A fitted model's guesses for known or invented materials.

We ran ML-r2SCAN+rVV10 with HSE06 band edges on Pm-3m ScPt(110) on P63mc AlN(10-10) (remark: this method failed a lab check) and found that its electron Schottky barrier is 2.70 eV.

We ran ML-r2SCAN+rVV10 with HSE06 band edges on a ruthenium(0001)/rubidium telluride (110) stack (remark: this method failed a lab check) and found that its electron Schottky barrier is 0.15 eV.

We ran ML-r2SCAN+rVV10 with HSE06 band edges on a platinum(110)/tricalcium tungstate (001) stack (remark: this method failed a lab check) and found that its electron Schottky barrier is 1.66 eV.

We ran ML-r2SCAN+rVV10 with HSE06 band edges on a tetragonal molybdenum dioxide (100)/RuAl₂(001) stack (remark: this method failed a lab check) and found that its electron Schottky barrier is 0.76 eV.